About these data: all values are estimated by a machine-learned model of the named method and are neither calculated nor measured. Some random noise has been added.

In the estimated r2SCAN+rVV10 description of the Ca (001)/ScB2 (10-11) boundary decorated with manganese at 2.00 monolayer coverage (remark: this method has passed no lab check, and failed one on pairs that react), the work of adhesion (energy per area to part the interface into relaxed surfaces, leaving the impurity where the energy is lower) is 2.49 J/m^2.
What does estimated DFT-HSE06 give for the neutral-pair binding energy (positive when the pair is more stable than its separate neutral parts) of a complex of one chlorine atom adsorbed on the sheet and the silicon-on-S substitution at nearest-neighbour separation in MoS2 monolayer? 3.1 eV.
When a Fe atom occupying a Si lattice site paired with a Sc atom occupying a Si lattice site in zinc-blende SiGe (F4̄3m, alloy in an ordered configuration) is treated with estimated DFT-HSE06, the binding energy (positive if they attract) (between neutral defects) is about 0.6 eV.
When a single carbon interstitial in the interfacial region of Eu/Si (001) (remark: an idealized interface) is treated with estimated DFT-r2SCAN, the interfacial segregation energy (energy at the preferred interface site, taking the semiconductor interior as zero) is about -5.23 eV.
Evaluating the segregation energy (minimum dopant energy over interface sites minus its energy within the semiconductor) for zinc occupying one Si site at the interface between Cu and Si (111) (remark: an idealized interface) with estimated DFT-r2SCAN gives -1.9 eV.
What does estimated DFT-r2SCAN give for the segregation energy (minimum dopant energy over interface sites minus its energy within the semiconductor) of one indium atom in place of a host Si atom where a-Ta0.7Ga0.3O2.2 meets Si (001) (remark: an idealized interface; a learned potential made the glass)? -0.2 eV.
The estimated r2SCAN+rVV10 functional places the relaxed work of separation (cost per unit area of detaching the film, with the impurity on the more favourable face) for TiN (001) on Ti-terminated Ti3AlC2 (0001) with 13.3 atoms/nm² of carbon trapped beneath the film (remark: this method has passed no lab check, and failed one on pairs that react) at 1.58 J/m^2.
